# Properties predicted by machine learning for possibly hypothetical materials (not calculations)

When Se vacancy hopping in NaCl-type ZnSe (ion charge: -2, path: the easiest) is calculated with ML-r2SCAN on a learned potential's paths, the activation energy for migration is 1.0 eV.

When TlSb (space group P6<sub>3</sub>mc) is calculated with ML-DFT (r2SCAN), the ħω_p is 0.7 eV.

We ran ML-r2SCAN+rVV10 with HSE06 band edges on α-In<sub>2</sub>Se<sub>3</sub> monolayer (octahedral In down) in contact with Co(10-10) (remark: this method failed a lab check) and found that its n-type SBH is -0.2 eV.

We ran ML-DFT (r2SCAN) on HfPt<sub>3</sub> in contact with CdS(0001) and found that its energy per unit interface area is 1.1 J m-2.

When the Si<sub>5</sub>Sn<sub>9</sub>Ge<sub>3</sub>C<sub>16</sub>(001) surface (space group P-4m2) is calculated with ML-DFT (r2SCAN), the IP is 4.2 eV.

When BiSc<sub>4</sub>PTe<sub>2</sub> (space group P2/m) is calculated with ML-DFT (r2SCAN), the ħω_p is 3.1 eV.

When glassy Al<sub>0.68</sub>Sr<sub>0.22</sub>La<sub>0.1</sub>O<sub>0.45</sub>N<sub>0.62</sub> is calculated with ML-r2SCAN+rVV10 (remark: a learned potential made the glass), the E is 124 GPa.

When the (100) surface of LaAu3C3 (space group P2/m) is calculated with ML-DFT (r2SCAN), the work function Φ is 4.3 eV.

When Li3TeF (space group Pm-3m) is calculated with ML-DFT (r2SCAN), the enthalpy of formation is -1.9 eV per atom.

When C<sub>7</sub>H<sub>6</sub>FOTe (space group P-1) is calculated with ML-hybrid DFT (HSE06), the estimated E<sub>g</sub> is 2.7 eV.

When glassy TiO<sub>2</sub>–PbO (79 mol% TiO<sub>2</sub>, 21 mol% PbO) is calculated with ML-r2SCAN+rVV10 (remark: a learned potential made the glass), the formation energy is -3.0 eV per atom.

We ran ML-DFT (r2SCAN) on PbCu<sub>2</sub>O<sub>2</sub>Se (space group Imm2) and found that its modulus of elasticity in shear is 20 GPa.

We ran ML-r2SCAN+rVV10 with HSE06 band edges on α-In<sub>2</sub>Se<sub>3</sub> monolayer (tetrahedral In down) in contact with Sb(01-12) (remark: this method failed a lab check) and found that its n-type SBH is 0.4 eV.

We ran ML-DFT (r2SCAN) on Co<sub>4</sub>Fe<sub>9</sub> (space group I4/m) and found that its modulus of elasticity in shear is 104 GPa.

We ran ML-r2SCAN with HSE06's shift on amorphous Ga26Se31Te43 (remark: a learned potential made the glass; this method failed a lab check) and found that its estimated optical gap E<sub>opt</sub> from Tauc extrapolation is 0.8 eV.

When the VY<sub>4</sub>LaSrO<sub>10</sub>(100) surface (space group C2/m) (from the bulk band edges) is calculated with ML-hybrid DFT (HSE06), the IP is 3.5 eV.